Compound & Theory & Remark & Density [g/cm3] \\
\hline
a-In0.05Te0.21Se0.74 & ML-r2SCAN+rVV10 & a learned potential made the glass & 4.78 \\
a-ZnAlOxNy (Zn:Al = 80:20, O:N = 50:50) & ML-r2SCAN+rVV10 & a learned potential made the glass & 4.87 \\
Mo0.66B0.34 amorphous alloy & ML-r2SCAN meta-GGA & a learned potential made the glass & 8.86 \\
amorphous Ag51Zn49 oxide & ML-r2SCAN+rVV10 & a learned potential made the glass & 6.64 \\
a-B0.76Si0.17Sr0.07O1.55 & ML-r2SCAN+rVV10 & a learned potential made the glass & 2.22 \\
a-P$_2$O$_5$-BaO-SiO$_2$ (30 mol% SiO$_2$ and 25 mol% P$_2$O$_5$, balance BaO) & ML-r2SCAN+rVV10 & a learned potential made the glass & 3.82 \\
a-Sn0.46In0.43Si0.11O1.785 & ML-r2SCAN+rVV10 & a learned potential made the glass & 6.28 \\
a-Si0.56Ge0.29Zr0.15O2 & ML-r2SCAN+rVV10 & a learned potential made the glass & 3.01 \\